crystal	symmetry	functional	hydrostatic bulk modulus [GPa]
TaNb2Ir	P4/mmm	ML-r²SCAN	236
CrPb(BO₃)₂	P-1	ML-r²SCAN+U	104
AuGeSe₂	P4₂/m	ML-r²SCAN+rVV10	19
La2ZrRu4Ge3	P-4m2	ML-r²SCAN	132
Er2Ti2O7	Fd-3m	ML-r²SCAN	215
Li₂Pd₃P	R-3m	ML-r²SCAN	109
SrHf₄Ag₅	P4/mmm	ML-r²SCAN	89
Mn₂Se₂S	R-3m	ML-r²SCAN+rVV10	37
YAgSe₂Si	I4mm	ML-r²SCAN	67
Sr₂RhN	Pca2₁	ML-r²SCAN+rVV10	52
TiRhGe	P-62m	ML-r²SCAN	190
ScGa₂BiS₆	C2/c	ML-r²SCAN	59
Sr₂In₃Sn	Cm	ML-r²SCAN	37
LaPt₃Al₂	P6/mmm	ML-r²SCAN	157
Ba2LaZn9	R-3m	ML-r²SCAN	49
Ba2CrFe2B2MoO11	P4bm	ML-r²SCAN+U	132
CoGeSb4O12	I-4c2	ML-r²SCAN	174
ordered Mg₀.₁₂₅Hg₀.₈₇₅Te	F-43m	ML-r²SCAN+rVV10	43
Sc2HfZnN	P4/mmm	ML-r²SCAN	131
Ni₂PdPt	Cmmm	ML-r²SCAN	212
LiGeON	Pca21	ML-r²SCAN	99
Si₄MoS₈	P6₃/mmc	ML-r²SCAN	21
AlCrRhO₆	P4₂nm	ML-r²SCAN	242
LaY₂Ni₂Tl₂N₃	I4/mmm	ML-r²SCAN	91
Sr2Zn2Sn3	C2/m	ML-r²SCAN	43
Zr₆Ga₉Fe₅Ir₂	P6₃/m	ML-r²SCAN	132
Ca₅Co₄Ge	P4/mmm	ML-r²SCAN	43
GaCuAsO4	I-4	ML-r²SCAN	38
NiSr3Al8	R3m	ML-r²SCAN	58
Eu₂HfMgCo₃P₄	I4/mmm	ML-r²SCAN	85
C₈H₁₀Pd₃N₈O₁₀	P2₁/c	ML-r²SCAN+rVV10	23
Au₅Rh₂O₁₂	C2/m	ML-r²SCAN	107